Estimated by a model fitted to DFT

Task: estimate the surrogate r2SCAN+rVV10 result for the orthorhombic PdGe(101)/hexagonal TaB2(10-11) interface.
Answer: interfacial work of separation 2.14 J/m²